Estimated by a model fitted to DFT

* Fm-3m RbI(100) on Fm-3m MgS(100): ML-r2SCAN+rVV10 work of separation 0.3 J/m²
* Be(10-10) (P63/mmc)/TiRu(111) (Pm-3m): ML-r2SCAN+rVV10 work of separation 5.2 J/m²
* TiAl(101) in contact with rutile-structured SiO2(100): ML-r2SCAN+rVV10 (remark: this method failed a lab check: a work of adhesion's change between two substrates) work of separation 0.8 J/m²
* Fm-3m Ni(100) on Pm-3m NdCd(110): ML-r2SCAN+rVV10 work of separation 3.4 J/m²
* Nb2GaC(0001) (P63/mmc)/MgRh2O4(111) (Fd-3m): ML-r2SCAN+rVV10 (remark: this method failed a lab check: work of separation) work of separation 4.1 J/m²
* BaAg5(10-10) (P6/mmm)/CdSnP2(101) (I-42d): ML-r2SCAN+rVV10 (remark: this method failed a lab check: work of separation) work of separation 1.6 J/m²
* Pnma PtGe(101) on Fm-3m Al(111): ML-r2SCAN+rVV10 work of separation 2.5 J/m²
* HoHg(100) (Pm-3m)/ZrSi2(021) (Cmcm): ML-r2SCAN+rVV10 work of separation 2.9 J/m²
* Pt(100) (Fm-3m)/YCu5(10-10) (P6/mmm): ML-r2SCAN+rVV10 work of separation 4.9 J/m²
* YCu5(0001) (P6/mmm)/InF3(01-12) (R-3c): ML-r2SCAN+rVV10 (remark: this method failed a lab check: work of separation) work of separation 1.9 J/m²
* Mg(0001) on Sr-ended SrZrO3(101) (orthorhombic perovskite structure): ML-r2SCAN+rVV10 (remark: this method failed a lab check: a work of adhesion's change between two substrates) work of separation 0.7 J/m²
* TaN(10-11) (P-6m2)/Ge2Sb2Te5(0001) (P-3m1): ML-r2SCAN+rVV10 (remark: this method failed a lab check: work of separation) work of separation 2.2 J/m²
* Na(110) (Im-3m)/BaS(100) (Fm-3m): ML-r2SCAN+rVV10 (remark: this method failed a lab check: work of separation) work of separation 0.3 J/m²
* YPtSb(110) (F-43m)/SnO2(110) (P42/mnm): ML-r2SCAN+rVV10 work of separation 2.1 J/m²
* Fm-3m Ag(110) on Pnma Nb2C(201): ML-r2SCAN+rVV10 work of separation 2.6 J/m²
* P21/c SrNb2O6(010) on P21/m Bi2In4S9(001): ML-r2SCAN+rVV10 work of separation 0.9 J/m²